# ML estimates for possibly hypothetical materials (not calculations)

ML-r²SCAN+rVV10 predicts that Bi2 Sb1 Se5 (space group P2/m) has a predicted E_gap of 0.00 eV. ML-r2SCAN predicts that Al2 Mg1 Zn6 (space group Immm) has a predicted E_gap of 0.00 eV. ML-r²SCAN+U predicts that Mo3 O13 Rb7 (space group Pmc2_1) has a predicted E_gap of 1.75 eV. ML-r2SCAN gives As3 N32 Nb3 Sc26 (space group R32) a predicted E_gap of 0.00 eV. ML-r2SCAN gives Cu3 In1 Ni3 (space group P4_2/n) a predicted E_gap of 0.00 eV. ML-r2SCAN gives Yb2SiCl4 (space group P21/m) a predicted E_gap of 0.32 eV. ML-r2SCAN predicts that Li2 Th1 V2 (space group R-3m) has a predicted E_gap of 0.00 eV. ML-r2SCAN predicts that Co9 Li2 Mg6 Si23 (space group Pm) has a predicted E_gap of 0.00 eV. ML-r2SCAN gives La3PdCu3 (space group Cmcm) a predicted E_gap of 0.00 eV. ML-r2SCAN gives Au1 Ga3 Nb12 (space group Pmmm) a predicted E_gap of 0.00 eV. ML-r²SCAN+rVV10 predicts that C3H10Mn2N2Se2 (space group Cmc2_1) has a predicted E_gap of 2.60 eV. ML-r²SCAN+rVV10 predicts that Ir1 La1 Si1 Sr1 (space group Fm-3m) has a predicted E_gap of 0.00 eV. ML-r2SCAN predicts that Au1 Ga1 Hf1 (space group P-6m2) has a predicted E_gap of 0.00 eV. ML-r²SCAN+U gives Cr4 Na2 O13 (space group P-1) a predicted E_gap of 2.33 eV. ML-r2SCAN predicts that La1 Mg1 Pd2 Sc2 (space group P-3m1) has a predicted E_gap of 0.00 eV. ML-r2SCAN predicts that Al4 Mn1 Pt2 (space group R-3m) has a predicted E_gap of 0.00 eV. ML-r2SCAN gives Mn3 Os4 Pd1 Pt6 Ta2 (space group P-43m) a predicted E_gap of 0.00 eV. ML-r2SCAN predicts that Bi9 Mg3 Sb3 Sn1 (space group P-3m1) has a predicted E_gap of 0.00 eV. ML-r2SCAN gives Co1 Ge2 In3 Y4 Zn11 (space group P-4) a predicted E_gap of 0.00 eV. ML-r2SCAN predicts that N1 O7 W3 (space group Amm2) has a predicted E_gap of 0.00 eV. ML-r²SCAN+rVV10 gives Cl4 H16 O2 Te36 (space group P-1) a predicted E_gap of 0.88 eV. ML-r²SCAN+U gives BaCaMn2O5 (space group P4/mmm) a predicted E_gap of 1.34 eV. ML-r2SCAN predicts that YAlS3 (space group Pna21) has a predicted E_gap of 3.06 eV. ML-r2SCAN predicts that K1 P1 Pt1 Si2 (space group I4mm) has a predicted E_gap of 0.00 eV.